# Neural-network predictions for possibly hypothetical materials

1. Y8In2GeTe16 (P-1): ML-r2SCAN and r2SCAN+rVV10 electronic permittivity 9.7
2. Sr3CrTi2O9 (C2/m): ML-HSE electronic permittivity 5.55
3. Te3Hf2O9 (C2/c): ML-HSE electronic permittivity 4.50
4. RbLiThSe3 (Cmcm): ML-HSE electronic permittivity 4.75
5. Al6Cu2SnHgTe11O3 (P1): ML-r²SCAN electronic permittivity by r2SCAN 8.8
6. Sc2Si4CN6 (P21/c): ML-r²SCAN electronic permittivity 5.65
7. Na6Th3VF20 (P-62m): ML-HSE electronic permittivity 2.22
8. ZnRe2NiAs2O12 (P21): ML-r2SCAN+U and HSE06 electronic permittivity 4.05